Learned estimates of DFT results:

KSn5Se4 in I4/mmm, neutral Se vacancy, Se-rich by ML-r2SCAN+rVV10 -> formation energy 1.84 eV
Pm-3m PdCu3(110) on P63/mmc Li3P(10-10), fit 2 by ML-r2SCAN+rVV10 with HSE06 band edges (remark: this method failed a lab check) -> electron barrier 0.13 eV
Y$_5$C$_2$ in C2/c, (201) surface by ML-RPBE -> work function 2.94 eV
P6$_3$/mmc Mg (10$\bar{1}$0)/I$\bar{4}$2m Cu$_2$CdGeTe$_4$ (110) Schottky contact by ML-r2SCAN+rVV10 with HSE06 band edges (remark: this method failed a lab check) -> electron barrier 0.13 eV
CaLaAl$_{14}$Rh$_7$Au$_9$ in P3m1, (11$\bar{2}$0) surface by ML-r2SCAN meta-GGA -> work function 4.46 eV
HfZrMg$_2$Sb$_2$ in P$\bar{4}$m2 by ML-r2SCAN meta-GGA -> shear modulus 39.4 GPa
amorphous SiO$_2$/SrO-doped MgO (14 mol% SiO$_2$ and 6 mol% SrO) by ML-r2SCAN meta-GGA (remark: a learned potential made the glass) -> formation energy -2.86 eV/atom
Sr$_2$La$_4$Dy$_3$Pt$_6$Au$_2$ in P2$_1$/c by ML-r2SCAN meta-GGA -> shear modulus 19.7 GPa
SrMgF$_4$ in Cmc2$_1$, Li atom occupying a Sr lattice site by ML-HSE06 hybrid DFT (remark: further charges may be stable) -> transition level above valence band (0/-1) 1.30 eV
amorphous MgO-SiO$_2$-Sc$_2$O$_3$ (molar ratio 65.3:29.5:5.3) by ML-HSE06 hybrid DFT (remark: a learned potential made the glass) -> predicted gap with tail states 5.18 eV
amorphous Si$_{0.6}$Mg$_{0.4}$O$_{1.14}$N$_{0.3}$ by ML-r2SCAN meta-GGA (remark: a learned potential made the glass) -> predicted gap with tail states 3.49 eV
Sr$_3$Ti$_2$O$_7$ in I4/mmm by ML-QSGW -> predicted band gap 4.94 eV
ZnMg3O4 in Pm-3m by ML-r2SCAN meta-GGA -> static dielectric constant 12.3
Cu$_5$Te$_2$F in P4/mmm, (113) surface by an ML model of the study of adsorption in HSE06+D4 (starting from r2SCAN+rVV10's structures) -> adsorption energy of H by HSE06+D4 0.09 eV
PbMgGeS$_4$ in I$\bar{4}$, T = 300 K by ML-r2SCAN+rVV10 -> isotopically pure lattice thermal conductivity 0.77 W/(m K)
Ce$_2$Ge$_2$O$_7$ in P2$_1$/c by ML-r2SCAN+U -> predicted band gap 1.57 eV